To the reader: each result here is what a machine-learned model estimates the named functional would give, not a calculation or measurement. Some random noise has been added.

With exchange and correlation described by estimated HSE06, the neutral complex binding energy for the nearest-neighbour configuration of W on the Ce sublattice and interstitial Au in fluorite CeO2 is 1.0 eV.
For the minimum segregation energy (interface minus semiconductor interior, at the most favourable site) for Sb on the Si sublattice at the interface of Os on Si(110) (remark: an idealized interface), the estimated r2SCAN value is -0.74 eV.
Density functional theory with estimated r2SCAN puts the work of separation after relaxation for the Bi(0001)/calcium hexaboride-type YB6(111) junction incorporating P impurities at 1.3e15 cm⁻² (remark: not checked against measurements) at about 0.2 J/m2.
Q: What is the estimated r2SCAN interfacial segregation energy for W at an interstitial site in the interfacial region of Sc/SiGe(001) (remark: an idealized interface)? A: -1.5 eV.
